Task: estimate the ML-r2SCAN with HSE06 band edges result for the Al_Si defect in Os2Si3 [Pbcn] (growth conditions giving the lowest defect formation energy) (remark: further charges may be stable).
Answer: formation energy with Fermi level in mid gap 0.3 eV

Task: estimate the ML-r2SCAN result for non-crystalline Si0.88La0.12O1.34N0.4 (remark: a learned potential made the glass).
Answer: formation energy -2.5 eV/atom

Q: What does ML-r2SCAN+rVV10 with HSE06 band edges give for NbIr(100) on a LiCl(100) substrate (remark: this method failed a lab check)?
A: The electron barrier is 3.1 eV.

Task: estimate the ML-r2SCAN+D3 result for non-crystalline Sb17Ge5Si5Se73 (remark: a learned potential made the glass).
Answer: estimated gap without tail states 1.4 eV